All values below are estimates from a machine-learned model of what the named method would give, not calculations or measurements. Some random noise has been added.

For wolframite-type magnesium tungstate (010) coated with cobalt (0001), with a sheet density of 5.8e14 S atoms per cm² at the boundary (remark: this method failed a lab check: a work of adhesion's change between two substrates), the impurity-modified work of separation expected from ML-predicted r²SCAN+rVV10 is 0.3 J m-2.
In ML-predicted r²SCAN, the work of separation (relaxed separated slabs minus the joined interface, per unit area, with the impurity on its preferred side) associated with Al-terminated aluminium diboride-type aluminum diboride (0001) covered first with 5.4 N atoms per square nanometre and then with aluminum (111) (remark: not checked against measurements) is about 1.4 J m-2.
Our ML-predicted r²SCAN estimate of the work of separation for wurtzite-type gallium nitride (10-10) coated with tantalum (110), with O at 9.9 atoms per nm² at the boundary (remark: not checked against measurements) is 1.0 J m-2.
In the case of a film of AgMg (110) on wurtzite-type gallium nitride (10-10) with S at an areal density of 8.1 nm^-2 at the interface (remark: not checked against measurements), the work of separation from ML-predicted r²SCAN is 0.6 J m-2.
For the silver (111)/Ti-terminated Mn5Si3-type pentatitanium trisilicide (10-11) junction incorporating 13.9 N atoms per square nanometre (remark: this method has passed no lab check, and failed one on pairs that react), the relaxed work of separation (impurity left on the energetically preferred surface) at the ML-predicted r²SCAN+rVV10 level of theory is 0.7 J m-2.
ML-predicted r²SCAN+rVV10 predicts the impurity-modified work of separation for the cobalt (0001)/Sn-terminated orthorhombic perovskite-type strontium stannate (010) junction incorporating Ti at a dose of 1.0e15 cm^-2 (remark: this method failed a lab check: a work of adhesion's change between two substrates) to be 3.5 J m-2.
